Machine-learning estimates for possibly hypothetical materials (not calculations).

[ML-r²SCAN] lanthanum niobate [P2/c, #13], (111)-oriented surface, from the bulk band edges: ionization energy = 6.94 eV
[ML-r2SCAN+rVV10 with HSE06 band edges] Si3Ge(112) [P-4m2] [diamond structure (110)]/CaMg2Sb2(10-11) [P-3m1] heterojunction: valence offset (film less substrate) = -0.06 eV
[ML-r2SCAN+rVV10 with HSE06 band edges] Fe(110)–1L-WSe2 interface (remark: this method failed a lab check): electron barrier = 0.79 eV
[ML-r2SCAN+D4] BeAl9BO16 [R3m, #160] (remark: without LO-TO splitting): top optical phonon = 1072 cm-1